Approximate values from a learned model for known or invented materials (not simulated directly):

formula, theory, remark, Schottky barrier to the conduction band [eV]
single-layer α-In2Se3 (tetrahedral In down) on a Fe(110) electrode, ML-r2SCAN+rVV10 with HSE06 band edges, this method failed a lab check, 0.36
single-layer h-BN on a Tl(0001) electrode, ML-r2SCAN+rVV10 with HSE06 band edges, this method failed a lab check, 2.17
monolayer h-BN on Ag(111), ML-r2SCAN+rVV10 with HSE06 band edges, this method failed a lab check, 2.67
single-layer MoSSe (S side down) on a HfTe2 electrode, ML-r2SCAN+rVV10 with HSE06 band edges, this method failed a lab check, 0.50
single-layer SnS2 on an Al(110) electrode, ML-r2SCAN+rVV10 with HSE06 band edges, this method failed a lab check, 0.89
single-layer MoSSe (Se side down) on an IrTe2 electrode, ML-r2SCAN+rVV10 with HSE06 band edges, this method failed a lab check, 1.16
single-layer ZrSe2 on a VSe2 electrode, ML-r2SCAN+rVV10 with HSE06 band edges, this method failed a lab check, 0.36
single-layer SnS on a TaN(110) electrode, ML-r2SCAN+rVV10 with HSE06 band edges, this method failed a lab check, 1.06
single-layer α-In2Se3 (tetrahedral In down) on a ZrTe2 electrode, ML-r2SCAN+rVV10 with HSE06 band edges, this method failed a lab check, 1.02
single-layer GeS on a HfTe2 electrode, ML-r2SCAN+rVV10 with HSE06 band edges, this method failed a lab check, 1.72
single-layer TiS3 on an Ir(111) electrode, ML-r2SCAN+rVV10 with HSE06 band edges, this method failed a lab check, 0.16
monolayer ZrSe3 on Ir(100), ML-r2SCAN+rVV10 with HSE06 band edges, this method failed a lab check, 0.21
single-layer GaS on a Nb(100) electrode, ML-r2SCAN+rVV10 with HSE06 band edges, this method failed a lab check, 1.71
monolayer PtTe2 on Au(100), ML-r2SCAN+rVV10 with HSE06 band edges, this method failed a lab check, 0.79
single-layer PtSe2 on a VSe2 electrode, ML-r2SCAN+rVV10 with HSE06 band edges, this method failed a lab check, 1.00
single-layer BiOI on an Ag(111) electrode, ML-r2SCAN+rVV10 with HSE06 band edges, this method failed a lab check, -0.57